formula, symmetry, case, functional, remark, (0/+1) level relative to the valence band maximum [eV]
orthorhombic Zn2SnO4, "Imma, No. 74", Pt-for-Zn substitution, ML-r2SCAN with HSE06 band edges, further charges may be stable, 2.36
anosovite-type Ta3N5, -, Se-for-N substitution, ML-r2SCAN with HSE06 band edges, further charges may be stable, 2.27
Sr3Ca(O2)4, P4/mmm, Cl on O's site, ML-HSE, further charges may be stable, 1.35
monoclinic AlTaO4, "C2/m, No. 12", Zr-for-Al substitution, ML-HSE, further charges may be stable, 5.05
cubic Mg4P6N12S, "I-43m, No. 217", Al-for-Mg substitution, ML-r2SCAN with HSE06 band edges, further charges may be stable, 5.50
CaSnO3, R-3, interstitial H, ML-r2SCAN with HSE06 band edges, further charges may be stable, 4.33
Cu2TiSe3, C2/m, Mg on Cu's site, ML-r2SCAN with HSE06 band edges, further charges may be stable, 0.68
FeSbS, P21/c, Fe vacancy, ML-r2SCAN with HSE06 band edges, further charges may be stable, 0.69
orthorhombic MgBe3TeSe3, "Pmn2_1, No. 31", Se vacancy, ML-r2SCAN with HSE06 band edges, further charges may be stable, 1.80
orthorhombic SrMgSi, "Pnma, No. 62", Si vacancy, ML-HSE, further charges may be stable, 0.36
Mg3Sb2, P-3m1, O on Sb's site, ML-HSE, further charges may be stable, 0.59
BeCl2, Ibam, Ga on Be's site, ML-r2SCAN+rVV10 with HSE06 band edges, further charges may be stable, 3.72
monoclinic Cd2ZnSe3, "Cc, No. 9", Tb-for-Zn substitution, ML-r2SCAN+rVV10 with HSE06 band edges, further charges may be stable; 4f levels left out, 1.74
Sr3Al2Ge3O12, Ia-3d, O vacancy, ML-r2SCAN with HSE06 band edges, further charges may be stable, 2.57
AgMg2InSe4, I-42m, Al on Mg's site, ML-DD-RSH-CAM, further charges may be stable, 2.87
hexagonal BePa2O6, "P-6m2, No. 187", F-for-O substitution, ML-HSE, further charges may be stable, 3.64